Output of a DFT surrogate for real and hypothetical materials (not simulated directly)

Q: What does ML-hybrid DFT (HSE06) give for monoclinic MgSnTe2 [Cm, No. 8]?
A: The high-frequency dielectric constant is 11.8.